Properties predicted by machine learning for materials that may not exist.

formula & space group & system & functional & remark & result \\
\hline
monoclinic lithium zinc gallium sulfide LiZn$_2$GaS$_4$(10-1) slab & P2$_1$/m, #11 & from the bulk band edges & ML-HSE06 & - & ionization potential 6.73 eV \\
film of crystalline Hf$_3$NbN$_4$ on a-ZrO$_2$ & - & - & ML-r2SCAN & a learned potential made the glass & unrelaxed work of separation 2.94 J/m² \\
triclinic MoNBr$_3$ & P-1, #2 & - & ML-r2SCAN+rVV10 & - & formation energy -0.51 eV per atom \\
hexagonal lithium aluminum germanide LiAlGe & P6$_3$mc, #186 & - & ML-r2SCAN & - & formation energy -0.31 eV per atom \\
amorphous GeAsSe (atomic ratio Ge:As:Se = 29:35:36) & - & - & ML-r2SCAN & a learned potential made the glass & static dielectric constant 14.2 \\
amorphous Y–Mg–Si–O (15.7 at.% Y, 12.9 at.% Mg, 11.7 at.% Si and 59.8 at.% O) & - & - & ML-r2SCAN & a learned potential made the glass & formation energy -3.30 eV/atom \\
interface of LaGaO$_3$ with LaAl$_{0.25}$Sc$_{0.75}$O$_3$ on a (001) LaAl$_{0.75}$Y$_{0.25}$O$_3$ substrate & - & - & an ML model of a dielectric-dependent hybrid+SOC & this method failed a lab check & hole barrier from the first layer into the second -0.19 eV \\
hexagonal magnesium scandium sulfide Mg$_2$ScS$_3$(0001) slab & P6$_3$/mmc, #194 & - & ML-r2SCAN+rVV10 & - & work function 3.54 eV \\
tetragonal WMnPd$_6$ intermetallic & P4/mmm, #123 & (101) surface plane & ML-r2SCAN & - & adsorption energy of H by r2SCAN -0.70 eV \\
monoclinic GeSeS & P2$_1$/c, #14 & - & ML-r2SCAN+rVV10 & - & mean lattice thermal conductivity with one isotope of each element at 300 K by the Boltzmann equation in r2SCAN 2.50 W/(m K) \\
single-layer α-In$_2$Se$_3$ (tetrahedral In down) in contact with CoSi$_2$(110) & - & - & ML-r2SCAN+rVV10 & - & unrelaxed work of separation 0.82 J/m² \\
film of crystalline RuZrN$_2$ on a-Al$_2$O$_3$ & - & - & ML-r2SCAN & a learned potential made the glass & unrelaxed work of separation 1.83 J/m² \\